Predictions of a model fitted to DFT for materials that may not exist (not simulated directly)

| Crystal | Functional | Interfacial energy per unit area (γ_int) [J/m2] |
|---|---|---|
| V3Ge on top of ZnO(000-1) | ML-r2SCAN | -1.2 |
| CoSn2 on top of c-BN(001) | ML-r2SCAN | 4.6 |
| Pd3B on top of AlAs(110) | ML-r2SCAN | 0.3 |
| TaB2 on top of O-terminated diamond(111) | ML-r2SCAN | -5.1 |
| PtSn4 on top of Ga2AsSb(110) | ML-r2SCAN | 0.5 |
| TaNi2 on top of InGaP2(110) | ML-r2SCAN | 0.7 |
| ScAl3 on top of Cd2SeTe(001) | ML-r2SCAN | 0.1 |
| YAu on top of Si(110) | ML-r2SCAN | 0.4 |
| Mg5Ga2 on top of Cd2SeTe(001) | ML-r2SCAN | -0.5 |
| TiAl2 on BeTe(001) | ML-r2SCAN | 1.0 |
| NiSi on top of InAlP2(110) | ML-r2SCAN | 1.3 |
| CuS2 on top of 4H-SiC(0001) | ML-r2SCAN | 0.8 |
| RuB2 on top of Ge(111) | ML-r2SCAN | 1.3 |
| CaSi on AlN(000-1) | ML-r2SCAN | 1.6 |
| NiP3 on AlN(10-10) | ML-r2SCAN | 2.1 |
| CoGa3 on top of O-terminated diamond(110) | ML-r2SCAN | -0.2 |
| PdSb2 on top of GaN(0001) | ML-r2SCAN | 1.7 |
| Hf3Si2 on top of 6H-SiC(0001) | ML-r2SCAN | 1.8 |
| Ta2Ni on top of GaAs(110) | ML-r2SCAN | 0.9 |
| NiAl on top of 4H-SiC(000-1) | ML-r2SCAN | 2.1 |
| RhBi on top of 6H-SiC(000-1) | ML-r2SCAN | 0.7 |
| YPt2 on top of ZnO(0001) | ML-r2SCAN | -2.3 |
| Ru2B3 on top of Ga2AsP(001) | ML-r2SCAN | 1.3 |
| LaSn3 on GaSb(001) | ML-r2SCAN | 0.0 |